Machine-learning estimates for possibly hypothetical materials (not simulated directly)

Within ML-r2SCAN+rVV10 with HSE06 band edges, Im-3 IrP3(110) on I-42d CuGaSe2(101), fit 2 is found to have a valence band discontinuity ΔE_v (positive if higher in the film) of 1.10 eV. A substitutional Nb impurity at the Ti site (Nb_Ti) in orthorhombic Sc2TiO5 in Cmc21 was studied in an ML model of the study of a defect (r2SCAN, against HSE06's band edges) (remark: further charges may be stable), where its defect formation energy E_f (E_F at midgap, most favorable chemical potentials) equals -0.45 eV. Within ML-r2SCAN with HSE06's shift, B0.56Mg0.44O0.96N0.21 glass (remark: a learned potential made the glass; this method failed a lab check) is found to have a predicted optical band gap (Tauc) of 5.61 eV. Within ML-r2SCAN, Se51S37La12 glass (remark: a learned potential made the glass) is found to have a total dielectric constant (electronic + ionic) of 10.7.